AlZr2O8As (No. 82)
functional: ML-DFT-r2SCAN
effective mass of electrons: 2.06 m_e

Hg3Np3Eu2SrI18 (No. 4)
functional: ML-r2SCAN+U+rVV10
effective mass of electrons: 9.7 m_e

Rh2CoSb2 (No. 187)
functional: ML-r2SCAN+rVV10, quasi-harmonic to first order
mean linear thermal expansion coefficient at 300 K from r2SCAN: 11.5 ppm/°C

C7H12ClNO6 (P-1)
functional: ML-r2SCAN+rVV10
effective hole mass: 9.5 m_e